melt-quenched amorphous Si0.84Zr0.12La0.04O0.329N1.101
functional: ML-r2SCAN+rVV10
remark: a learned potential made the glass
density: 3.49 g/cm³

melt-quenched amorphous 52.8SnO2·13.8Ga2O3·11.9In2O3·21.4SiO2
functional: ML-r2SCAN+rVV10
remark: a learned potential made the glass
density: 5.67 g/cm³

melt-quenched amorphous 38.5Ta2O5·20.5Al2O3·36.1MgO·4.9Ga2O3
functional: ML-r2SCAN+rVV10
remark: a learned potential made the glass
density: 6.14 g/cm³

amorphous Zr65Au19Al10Y6 oxide
functional: ML-r2SCAN+rVV10
remark: a learned potential made the glass
density: 6.04 g/cm³

melt-quenched amorphous P12Te36S52
functional: ML-r2SCAN+rVV10
remark: a learned potential made the glass
density: 3.71 g/cm³

melt-quenched amorphous 56.4ZrO2·22.7La2O3·20.9HfO2
functional: ML-r2SCAN+rVV10
remark: a learned potential made the glass
density: 6.42 g/cm³

a-Mo48W22B30
functional: ML-DFT (r2SCAN)
remark: a learned potential made the glass
density: 11.48 g/cm³

amorphous Pb45Bi27Te16Si12 oxide
functional: ML-r2SCAN+rVV10
remark: a learned potential made the glass
density: 7.36 g/cm³

amorphous Sn44Ga40Si16 oxide
functional: ML-r2SCAN+rVV10
remark: a learned potential made the glass
density: 5.42 g/cm³

melt-quenched amorphous Co26Cr5B20N49
functional: ML-DFT (r2SCAN)
remark: a learned potential made the glass
density: 4.84 g/cm³

melt-quenched amorphous 47.1Ga2O3·41.2SiO2·11.8ZrO2
functional: ML-r2SCAN+rVV10
remark: a learned potential made the glass
density: 4.23 g/cm³

amorphous Al5Si5S51Te39
functional: ML-r2SCAN+rVV10
remark: a learned potential made the glass
density: 3.86 g/cm³

melt-quenched amorphous Si0.85Hf0.15O0.633N0.911
functional: ML-r2SCAN+rVV10
remark: a learned potential made the glass
density: 3.92 g/cm³

melt-quenched amorphous YO0.75N0.5
functional: ML-r2SCAN+rVV10
remark: a learned potential made the glass
density: 5.00 g/cm³

melt-quenched amorphous Ga8Te13Se79
functional: ML-r2SCAN+rVV10
remark: a learned potential made the glass
density: 4.56 g/cm³

melt-quenched amorphous 42TiO2·21ZrO2·19SiO2·18SrO
functional: ML-r2SCAN+rVV10
remark: a learned potential made the glass
density: 4.03 g/cm³